{"compound": "In0.0625Ga0.9375Sb/In0.0625Al0.9375As0.1875Sb0.8125 on AlAs(110)", "method": "ML-HSE06 + SOC", "remark": "this method failed a lab check", "hole barrier from the first layer into the second [eV]": 0.6}
{"compound": "In0.1875Ga0.8125As/In0.6875Al0.3125As interface, pseudomorphic on InP(001)", "method": "ML-HSE06 + SOC", "remark": "this method failed a lab check", "hole barrier from the first layer into the second [eV]": 0.2}
{"compound": "In0.625Ga0.375P/Al0.5625Ga0.4375As0.9375Sb0.0625 interface, pseudomorphic on GaP0.75Sb0.25(001)", "method": "ML-HSE06 + SOC", "remark": "this method failed a lab check", "hole barrier from the first layer into the second [eV]": -0.3}
{"compound": "In0.125Ga0.875P/Al0.5625Ga0.4375As0.6875P0.3125 interface, pseudomorphic on GaAs(001)", "method": "ML-HSE06 + SOC", "remark": "this method failed a lab check", "hole barrier from the first layer into the second [eV]": 0.1}
{"compound": "Al0.5Ga0.5As/In0.375Ga0.625As0.1875P0.8125 interface, pseudomorphic on In0.25Al0.75P(001)", "method": "ML-HSE06 + SOC", "remark": "this method failed a lab check", "hole barrier from the first layer into the second [eV]": 0.1}
{"compound": "GaAs0.875P0.125/Al0.75Ga0.25As0.8125P0.1875 interface, pseudomorphic on GaSb(001)", "method": "ML-HSE06 + SOC", "remark": "this method failed a lab check", "hole barrier from the first layer into the second [eV]": 0.4}
{"compound": "In0.1875Al0.8125As0.125P0.875/magnesium sulfide interface, pseudomorphic on GaAs(001)", "method": "ML-HSE06 + SOC", "remark": "this method failed a lab check", "hole barrier from the first layer into the second [eV]": 2.0}
{"compound": "In0.0625Al0.125Ga0.8125As/InAs0.5P0.5 interface, pseudomorphic on InP(001)", "method": "ML-HSE06 + SOC", "remark": "this method failed a lab check", "hole barrier from the first layer into the second [eV]": 0.2}
{"compound": "GaSb/Al0.0625Ga0.9375Sb on GaSb(110)", "method": "ML-HSE06 + SOC", "remark": "this method failed a lab check", "hole barrier from the first layer into the second [eV]": 0.0}
{"compound": "ZnSe0.75Te0.25/MgS0.8125Se0.125Te0.0625 on GaAs(110)", "method": "ML-HSE06 + SOC", "remark": "this method failed a lab check", "hole barrier from the first layer into the second [eV]": 1.2}
{"compound": "Si0.9375Sn0.0625/Si0.5Ge0.5 interface, pseudomorphic on Si0.25Ge0.75(001)", "method": "ML-HSE06 + SOC", "remark": "this method failed a lab check", "hole barrier from the first layer into the second [eV]": -0.2}
{"compound": "In0.9375Al0.0625As0.875Sb0.125/Hg0.3125Cd0.6875S0.625Se0.375 interface, pseudomorphic on InP(110)", "method": "ML-HSE06 + SOC", "remark": "this method failed a lab check", "hole barrier from the first layer into the second [eV]": 1.1}
{"compound": "Si0.90625Ge0.09375/Si0.71875Ge0.28125 interface, pseudomorphic on Si0.375Ge0.625(001)", "method": "ML-HSE06 + SOC", "remark": "this method failed a lab check", "hole barrier from the first layer into the second [eV]": -0.1}
{"compound": "In0.25Al0.75P/GaAs on Ge(001)", "method": "ML-HSE06 + SOC", "remark": "this method failed a lab check", "hole barrier from the first layer into the second [eV]": -0.8}
{"compound": "Hg0.1875Cd0.8125S/In0.4375Al0.5625As interface, pseudomorphic on InAs(001)", "method": "ML-HSE06 + SOC", "remark": "this method failed a lab check", "hole barrier from the first layer into the second [eV]": -0.9}
{"compound": "Si0.90625Sn0.09375/Si0.9375Ge0.0625 on Si0.28125Ge0.59375Sn0.125(001)", "method": "ML-HSE06 + SOC", "remark": "this method failed a lab check", "hole barrier from the first layer into the second [eV]": 0.0}